Rough figures, taken from calculations and perturbed at random

The La-on-Hf substitution immediately neighbouring the S-on-O substitution in monoclinic HfO2 in P21/c was studied in approximate HSE06 (remark: La_Hf–S_O(+5) may not be converged; the host may rearrange around La_Hf–S_O(+3); the host may rearrange around La_Hf–S_O(+5); a level of La_Hf–S_O may be missing), where its E(+5/+3) − E_VBM equals 0.47 eV. Within approximate r2SCAN, interstitial Si diffusion in MoS2 in P63/mmc (bulk 2H, charge +2) is found to have a migration barrier (within the (0 0 1) plane) of 1.32 eV. Within approximate r2SCAN, Ge_int with charge 0 in θ-Al2O3 is found to have a diffusion barrier (along [0 1 0]) of 0.3 eV. P atom at an interstitial site in the +3 charge state in ZnO (wurtzite) was studied in approximate r2SCAN (remark: In r2SCAN a form with the displaced host atom further from the guest, or the host further rearranged, lies up to 0.3 eV below the lowest compact form; At the lowest form or the saddle a carrier is only weakly bound, and spreads over much of the supercell), where its migration enthalpy (within the (0 0 1) plane) equals 1.08 eV. Within approximate HSE06, the nearest-neighbour pair of Ga substituting for Si and one C atom in place of a host O atom in α-quartz SiO2 in P3221 (remark: C_O–Ga_Si(+1) has rearranged away from the named sites; C_O–Ga_Si can rearrange into a lower defect) is found to have a binding energy (attraction positive) for C_O(+2) + Ga_Si(-1) → C_O–Ga_Si(+1) of 4.26 eV. Within approximate HSE06, the first-neighbour pair formed by the Y_Hf substitutional defect and the Si_Hf substitutional defect in hafnon, HfSiO4 is found to have a ε(-1/-2) measured down from the conduction band edge of 2.3 eV. A vacant In site paired with the Mg-on-In substitution at nearest-neighbour distance in ZB InP was studied in approximate HSE06 (remark: Mg_In–v_In can rearrange into a lower defect; v_In can rearrange into a lower defect), where its reaction energy gain for Mg_In(-1) + v_In(-2) → Mg_In–v_In(-3) equals -0.49 eV. Within approximate HSE06, the C_As-Cu_Ga pair in zinc-blende GaAs (remark: C_As–Cu_Ga(0) may not be converged) is found to have a binding energy with pair and constituents neutral of -0.15 eV. Within approximate HSE06, a single Hf atom replacing Y and a single Hf atom replacing Y on neighbouring sites in bixbyite Y2O3 is found to have a thermodynamic charge transition level (+1/0) from the valence band of 5.1 eV. Within approximate HSE06, the V_Ge defect directly beside the V_Ge defect in zinc-blende SiGe (an ordered alloy) (remark: v_Ge–v_Ge(-1) can rearrange into a lower defect; v_Ge(0) can rearrange into a lower defect; v_Ge(-1) can rearrange into a lower defect) is found to have a reaction energy gain for v_Ge(-1) + v_Ge(0) → v_Ge–v_Ge(-1) of 1.41 eV. Mg on Ti's site in rutile TiO2 in P42/mnm was studied in approximate HSE06 (remark: sensitive to the host's soft mode), where its 0/-2 thermodynamic level below the CBM equals 2.64 eV. Interstitial N in 4H-SiC was studied in approximate HSE06 (remark: N_i can rearrange into a lower defect), where its ε(+2/+1) referenced to the valence band edge equals -0.15 eV.